Output of a DFT surrogate for known or invented materials (not first-principles results):

When the a-SiO2/a-HfO2 interface with Nb–Ti oxide interlayer (cation ratio 50:50) is calculated with ML-r2SCAN meta-GGA (remark: a learned potential made the glass; this method failed a lab check; the HfO2 is largely crystalline), the threshold voltage shift ΔVth is -0.164 V. When the a-SiO2/a-HfO2 interface with Cs–Na oxide interlayer (cation ratio 50:50) is calculated with ML-r2SCAN meta-GGA (remark: a learned potential made the glass; this method failed a lab check; the HfO2 is largely crystalline), the threshold voltage shift ΔVth is -2.055 V. We ran ML-r2SCAN meta-GGA on the a-SiO2/a-HfO2 interface with Ge–Bi oxide interlayer (cation ratio 50:50) (remark: a learned potential made the glass; this method failed a lab check; the HfO2 is largely crystalline) and found that its threshold voltage shift ΔVth is -0.491 V. We ran ML-r2SCAN meta-GGA on the a-SiO2/a-HfO2 interface with Nd–Ti oxide interlayer (cation ratio 75:25) (remark: a learned potential made the glass; this method failed a lab check; the HfO2 is largely crystalline) and found that its threshold voltage shift ΔVth is -0.431 V. We ran ML-r2SCAN meta-GGA on amorphous SiO2/HfO2 with an oxide layer of 75% Al and 25% Ti (remark: a learned potential made the glass; this method failed a lab check; the HfO2 is largely crystalline) and found that its threshold voltage shift ΔVth is 0.170 V. We ran ML-r2SCAN meta-GGA on amorphous SiO2/HfO2 with an oxide layer of 75% Li and 25% Ag (remark: a learned potential made the glass; this method failed a lab check; the HfO2 is largely crystalline) and found that its threshold voltage shift ΔVth is -1.050 V. We ran ML-r2SCAN meta-GGA on amorphous SiO2/HfO2 with an oxide layer of 75% Ba and 25% La (remark: a learned potential made the glass; this method failed a lab check; the HfO2 is largely crystalline) and found that its threshold voltage shift ΔVth is -1.213 V. We ran ML-r2SCAN meta-GGA on the a-SiO2/a-HfO2 interface with V–P oxide interlayer (cation ratio 50:50) (remark: a learned potential made the glass; this method failed a lab check; the HfO2 is largely crystalline) and found that its threshold voltage shift ΔVth is -0.370 V. We ran ML-r2SCAN meta-GGA on the a-SiO2/a-HfO2 interface with Nb–U oxide interlayer (cation ratio 75:25) (remark: a learned potential made the glass; this method failed a lab check; the HfO2 is largely crystalline) and found that its threshold voltage shift ΔVth is -0.259 V. When (Ac,Zr)Ox-inserted amorphous SiO2/HfO2 at a cation dose of 10.9×10¹⁴ cm⁻² (50% Ac, 50% Zr) is calculated with ML-r2SCAN meta-GGA (remark: a learned potential made the glass; this method failed a lab check; the HfO2 is largely crystalline), the threshold voltage shift ΔVth is -0.408 V. When the a-SiO2/a-HfO2 interface with Gd–Nb oxide interlayer (cation ratio 50:50) is calculated with ML-r2SCAN meta-GGA (remark: a learned potential made the glass; this method failed a lab check; the HfO2 is largely crystalline), the threshold voltage shift ΔVth is -0.208 V. We ran ML-r2SCAN meta-GGA on amorphous SiO2/HfO2 with an oxide layer of 75% Ti and 25% Ca (remark: a learned potential made the glass; this method failed a lab check; the HfO2 is largely crystalline) and found that its threshold voltage shift ΔVth is -0.266 V.